Estimated by a model fitted to DFT

ML-predicted HSE06 run on monoclinic HfO2, substitutional P on the Hf site and the C interstitial on neighbouring sites finished: complex binding energy, P_Hf(-3) + C_i(-2) → P_Hf–C_i(-5) = 0.67 eV